Estimates, from a fitted model

For each compound: ML-estimated electron work function [electron volts]; ML-estimated total thermal conductivity [W/(m K)]; ML-estimated characteristic Debye temperature [K]; ML-estimated volume per atom [Å³]
CuBi(KSe3)2 = 4.72 0.57 160 28
LaCu = 2.86 20 170 24
Ti4Si23 = 4.67 30 630 15.8
Ga2CuTe4 = 5.26 3.3 210 29
Be0.9Fe0.1 = 4.66 40 980 8.3
P0.7Bi0.3 = 4.54 3.3 220 23
La0.35Ca0.65W6 = 3.01 22 300 17.6
rhombohedral InGeTe (R-3m, no. 166) = 4.38 5.3 180 30
Pd2O = 5.15 12 250 12.7
Nd3ScGa6 = 3.48 10 310 22
orthorhombic ScAgGeO4 (Imma, no. 74) = 5.12 2.6 400 12.6
Cs3BiS3 = 3.44 0.48 130 38
FeTeClO3 = 5.52 2.1 280 16.3
AgTe2 = 5.00 6.6 170 27
SrZnGe = 3.07 2.8 290 25
TlCr = 4.04 9 200 20